Properties predicted by machine learning for possibly hypothetical materials (not simulated directly):

Formula	Space group	System	Functional	Remark	Result
VNi2	Cmmm	(130) surface	ML-r2SCAN	-	work function Φ 4.77 eV
HfNi₂Si₂ on AlSb (001)	-	-	ML-r2SCAN with HSE06 band edges	this method failed a lab check	Φ_Bn 1.07 eV